Machine-learning estimates, not calculations

Task: estimate the ML-estimated DFT-HSE06 result for Fe interstitial migration in HfO₂ (space group Pca2₁, No. 29) (polar orthorhombic, 2+ charge state).
Answer: migration barrier 2.79 eV